Estimated by a model fitted to DFT

{"compound": "wurtzite BeO", "system": "lanthanum dopant on a beryllium site adjacent to a lithium dopant on a beryllium site", "method": "estimated HSE06", "binding energy (positive if they attract) (Fermi level at mid-gap) [eV]": 0.75}
{"compound": "C", "space_group": "Fd-3m", "system": "substitutional antimony dopant adjacent to the potassium interstitial", "method": "estimated HSE06", "binding energy (positive if they attract) (Sb_C(+1) + K_i(+1) + 2 e⁻ → Sb_C–K_i(0)) [eV]": 0.5}
{"compound": "2H-WSe2", "space_group": "P6_3/mmc", "system": "tin dopant on a tungsten site adjacent to the nitrogen interstitial", "method": "ML-HSE06", "binding energy (positive if they attract) (Sn_W(-1) + N_i(+1) → Sn_W–N_i(0)) [eV]": 1.34}
{"compound": "cubic BAs", "system": "hafnium dopant on a boron site adjacent to a nitrogen dopant on an arsenic site", "method": "ML-HSE06", "binding energy (positive if they attract) (between neutral defects) [eV]": 1.89}
{"compound": "CaF2 (calcium fluoride)", "space_group": "Fm-3m", "system": "scandium dopant on a calcium site adjacent to a calcium vacancy defect", "method": "estimated HSE06", "binding energy (positive if they attract) (Sc_Ca(+1) + v_Ca(0) → Sc_Ca–v_Ca(+1)) [eV]": 0.36}
{"compound": "monoclinic HfO2", "space_group": "P2_1/c", "system": "boron dopant on a hafnium site adjacent to a magnesium dopant on a hafnium site", "method": "ML-HSE06", "binding energy (positive if they attract) (Fermi level at the conduction band's bottom) [eV]": -0.6}
{"compound": "alpha-Al2O3", "space_group": "R-3c", "system": "Lu on Al's site next to a vacancy of O", "method": "ML-HSE06", "binding energy (positive if they attract) (Lu_Al(0) + v_O(-2) → Lu_Al–v_O(-2)) [eV]": 1.85}
{"compound": "sinoite (Si2N2O)", "system": "lanthanum dopant on a silicon site adjacent to a lithium dopant on a silicon site", "method": "ML-estimated HSE06", "binding energy (positive if they attract) (La_Si(+1) + Li_Si(+1) → La_Si–Li_Si(+2)) [eV]": 1.67}
{"compound": "baddeleyite (ZrO2)", "system": "copper dopant on a zirconium site adjacent to the cobalt interstitial", "method": "estimated HSE06", "binding energy (positive if they attract) (Cu_Zr(-3) + Co_i(+1) → Cu_Zr–Co_i(-2)) [eV]": 1.68}
{"compound": "wurtzite AlN", "system": "tin dopant on an aluminum site adjacent to a titanium dopant on an aluminum site", "method": "ML-predicted HSE06", "binding energy (positive if they attract) (Sn_Al(+1) + Ti_Al(0) → Sn_Al–Ti_Al(+1)) [eV]": 0.1}
{"compound": "bixbyite In2O3", "space_group": "Ia-3", "system": "In on O's site next to interstitial O", "method": "ML-predicted HSE06", "binding energy (positive if they attract) (Fermi level at mid-gap) [eV]": 2.59}
{"compound": "MgO", "space_group": "Fm-3m", "system": "Hf on Mg's site next to Ti on Mg's site", "method": "estimated HSE06", "binding energy (positive if they attract) (Hf_Mg(+2) + Ti_Mg(+1) → Hf_Mg–Ti_Mg(+3)) [eV]": -0.73}
{"compound": "diamond-cubic Ge", "space_group": "Fd-3m", "system": "Na on Ge's site next to Si on Ge's site", "method": "ML-estimated HSE06", "binding energy (positive if they attract) (between neutral defects) [eV]": 0.2}
{"compound": "alpha-quartz SiO2", "space_group": "P3221", "system": "Hf on Si's site next to interstitial C", "method": "estimated HSE06", "binding energy (positive if they attract) (Hf_Si(0) + C_i(-1) → Hf_Si–C_i(-1)) [eV]": 1.09}
{"compound": "diamond cubic Si", "system": "chromium interstitial adjacent to the hydrogen interstitial", "method": "surrogate HSE06", "binding energy (positive if they attract) (Cr_i(+1) + H_i(0) → Cr_i–H_i(+1)) [eV]": 1.21}
{"compound": "β-Si3N4", "space_group": "P63/m", "system": "Mg on Si's site next to Ta on Si's site", "method": "surrogate HSE06", "binding energy (positive if they attract) (Mg_Si(-2) + Ta_Si(0) → Mg_Si–Ta_Si(-2)) [eV]": 0.27}
{"compound": "B4 ZnO", "system": "titanium dopant on a zinc site adjacent to a zinc self-interstitial", "method": "estimated HSE06", "binding energy (positive if they attract) (Ti_Zn(+1) + Zn_i(+2) → Ti_Zn–Zn_i(+3)) [eV]": -0.87}
{"compound": "h-BN", "space_group": "P63/mmc", "system": "Mg on B's site next to Ti on B's site", "method": "ML-estimated HSE06", "binding energy (positive if they attract) (between neutral defects) [eV]": 2.75}
{"compound": "InGaZnO4 (indium gallium zinc oxide)", "space_group": "P2/m", "system": "hafnium dopant on a zinc site adjacent to the hydrogen interstitial, ordered alloy phase", "method": "estimated HSE06", "binding energy (positive if they attract) (between neutral defects) [eV]": -0.37}
{"compound": "zircon-type HfSiO4", "system": "sodium dopant on a hafnium site adjacent to an yttrium dopant on a hafnium site", "method": "surrogate HSE06", "binding energy (positive if they attract) (Fermi level at the valence band's top) [eV]": 0.34}
{"compound": "beta-Ga2O3", "system": "calcium dopant on a gallium site adjacent to the potassium interstitial", "method": "surrogate HSE06", "binding energy (positive if they attract) (Ca_Ga(-1) + K_i(+1) → Ca_Ga–K_i(0)) [eV]": 0.6}
{"compound": "alpha-quartz GeO2", "space_group": "P3121", "system": "C on O's site next to Se on O's site", "method": "ML-estimated HSE06", "binding energy (positive if they attract) (C_O(0) + Se_O(0) → C_O–Se_O(0)) [eV]": 1}
{"compound": "4H-SiC", "space_group": "P63mc", "system": "C on Si's site next to Pd on Si's site", "method": "estimated HSE06", "binding energy (positive if they attract) (C_Si(0) + Pd_Si(+1) → C_Si–Pd_Si(+1)) [eV]": 0.45}
{"compound": "zinc-blende ZnSe", "space_group": "F-43m", "system": "barium dopant on a zinc site adjacent to a lithium dopant on a zinc site", "method": "surrogate HSE06", "binding energy (positive if they attract) (Ba_Zn(0) + Li_Zn(-1) → Ba_Zn–Li_Zn(-1)) [eV]": 0.12}
{"compound": "wurtzite GaN", "system": "manganese dopant on a gallium site adjacent to a sulfur dopant on a nitrogen site", "method": "ML-predicted HSE06", "binding energy (positive if they attract) (Mn_Ga(+1) + S_N(+1) → Mn_Ga–S_N(+2)) [eV]": -0.12}
{"compound": "sphalerite ZnTe", "system": "silicon dopant on a tellurium site adjacent to a zinc vacancy defect", "method": "ML-predicted HSE06", "binding energy (positive if they attract) (Si_Te(-2) + v_Zn(-1) → Si_Te–v_Zn(-3)) [eV]": -0.49}
{"compound": "zinc-blende CdTe", "system": "yttrium dopant on a cadmium site adjacent to an yttrium dopant on a cadmium site", "method": "surrogate HSE06", "binding energy (positive if they attract) (Y_Cd(+1) + Y_Cd(+1) → Y_Cd–Y_Cd(+2)) [eV]": -0.27}
{"compound": "2H-MoS2", "system": "tin dopant on a molybdenum site adjacent to a tantalum dopant on a molybdenum site", "method": "surrogate HSE06", "binding energy (positive if they attract) (Sn_Mo(0) + Ta_Mo(-1) → Sn_Mo–Ta_Mo(-1)) [eV]": -0.07}
{"compound": "cubic GaAs", "system": "lutetium dopant on a gallium site adjacent to a sulfur dopant on an arsenic site", "method": "surrogate HSE06", "binding energy (positive if they attract) (Fermi level at mid-gap) [eV]": 0.3}
{"compound": "cassiterite (SnO2)", "system": "calcium dopant on a tin site adjacent to a zinc dopant on a tin site", "method": "surrogate HSE06", "binding energy (positive if they attract) (Ca_Sn(0) + Zn_Sn(+1) → Ca_Sn–Zn_Sn(+1)) [eV]": 1.41}
{"compound": "ordered Hf0.5Zr0.5O2", "space_group": "Pc", "system": "copper dopant on a zirconium site adjacent to a tungsten dopant on a hafnium site, ordered alloy phase", "method": "surrogate HSE06", "binding energy (positive if they attract) (Fermi level at mid-gap) [eV]": 1.08}
{"compound": "tetragonal SrTiO3", "space_group": "I4/mcm", "system": "W on Sr's site next to interstitial Ni", "method": "ML-HSE06", "binding energy (positive if they attract) (W_Sr(+4) + Ni_i(+2) → W_Sr–Ni_i(+6)) [eV]": 0.09}